ML-HSE gives Li2BeGeO4 (space group C222_1, #20) a predicted band gap of 6.32 eV.
ML-r2SCAN+rVV10 predicts that CrMo2S4Se2 (space group R3m, #160) has a predicted band gap of 0.00 eV.
ML-r2SCAN+rVV10 with HSE06 band edges gives CoAl2O4(100) with a HfMo2(100) overlayer (remark: this method failed a lab check) an electron barrier of 2.48 eV.
ML-r2SCAN+rVV10 gives C18H12N2O2Po (space group P2_1/c, #14) a hole mass of 5.0 m_e.
ML-r2SCAN+rVV10 predicts that amorphous Al81B19 oxynitride with 7% N (remark: a learned potential made the glass) has a formation energy of -2.94 eV/atom.
ML-r²SCAN gives a neutral potassium vacancy in K3Au3O2 (space group R-3m, #166) (K-rich conditions) a defect formation energy of 2.52 eV.
ML-r²SCAN predicts that the (101) surface of Cu2GaTe3 (space group Imm2) has a work function of 5.14 eV.
ML-HSE gives amorphous SrO-Al2O3-SiO2 (molar ratio 69.7:14.3:16) (remark: a learned potential made the glass) a predicted gap with tail states of 4.61 eV.
ML-r²SCAN gives ordered Rb0.25Na0.75Li3SnO4 (space group P-3, #147) a static permittivity of 10.3.
ML-r2SCAN with hybrid band edges predicts that a-TiO2 on InGaP2 (remark: a learned potential made the glass; this method failed a lab check) has an electron barrier of 0.57 eV.
ML-r2SCAN with HSE06 band edges gives manganese at the vanadium position in Mg2VN3 (space group Cmc2_1, #36) (remark: further charges may be stable) a transition level above valence band (+1/0) of 1.24 eV.
ML-r²SCAN gives amorphous Fe74Li19Ti7 (remark: a learned potential made the glass) a density of 6.06 g/cm³.